These calculated values have been blurred a little, so none is exact.

If approximate r2SCAN is used for Taᵢ migration in rhombohedral YOF (5+ charge state) (remark: In r2SCAN a form with the displaced host atom further from the guest, or the host further rearranged, lies up to 0.3 eV below the lowest compact form; In r2SCAN the search met a form with two or more host atoms on other elements' sites, 3.6 eV under the path's top; The r2SCAN search in 96 sites also met a path whose top is at only about 2.0 eV), the resulting 3D migration energy E_m (upper bound) is about 4.3 eV.
The 3D migration energy E_m (upper bound) obtained with approximate r2SCAN for Feᵢ migration in α-quartz SiO₂ (2+ charge state, unpaired electrons: 4) is 1.0 eV.
Note that the approximate r2SCAN 3D migration energy E_m (upper bound) for Cu migration by the interstitial mechanism in La2O3 (P-3m1, hexagonal, charge +1) is about 1.4 eV.
The table lists the approximate r2SCAN upper bound on the migration barrier in the (2 0 -1) plane for Ptᵢ migration in β-Ga₂O₃ (2+ charge state) as about 2.9 eV.
If approximate r2SCAN is used for O migration by the vacancy mechanism in BN (P63/mmc, hexagonal, on N's site, paired with a vacancy of N, charge +2) (remark: The guest and the vacancy have formal charges of one sign, so they may repel, and be kept together only by the definition; At the highest saddle the closed shell isn't the lowest electronic state), the resulting 3D migration energy E_m (upper bound) is about 6.2 eV.
The predicted 3D migration energy E_m (upper bound) for migration of the Ge_{Al}–V_{Al} pair in corundum Al₂O₃ (2- charge state), using approximate r2SCAN, is 2.70 eV.
The entry for Geᵢ migration in wurtzite BeO (neutral charge state) records the approximate r2SCAN 3D migration energy E_m (upper bound) as 0.94 eV.
